| formula | symmetry | system | functional | remark | result |
|---|---|---|---|---|---|
| interface of InxGa1−xAs (x = 0.9375) with In0.5Al0.5As0.375P0.625, pseudomorphic on InP0.9375Sb0.0625(110) | - | - | ML-HSE06 with spin–orbit coupling | this method failed a lab check | band offset VBM(In0.9375Ga0.0625As) − VBM(In0.5Al0.5As0.375P0.625) 0.53 eV |
| Ba3V4O13 | C2/c | - | ML-r2SCANh | without LO-TO splitting | ω_max(Γ) 984 cm⁻¹ |
| CdP2 | P43212 | carbon atom occupying a phosphorus lattice site, in the growth regime where the defect forms most readily | ML-r2SCAN with HSE06 band edges | further charges may be stable | E_form (E_F at midgap) 2.15 eV |
| MoF2·2H2O | Pna21 | - | ML-DFT (r2SCAN) | - | estimated band gap 1.50 eV |